Output of a DFT surrogate for materials that may not exist (not first-principles results).

Calculations on the HfW2–Ge(111) interface with ML-r2SCAN with HSE06 band edges (remark: this method failed a lab check) yield an n-type Schottky barrier height of 0.48 eV.

With ML-r2SCAN with HSE06 band edges, we obtain for the BaGe–β-Ga2O3(-201) interface (remark: this method failed a lab check) an n-type Schottky barrier height of -0.25 eV.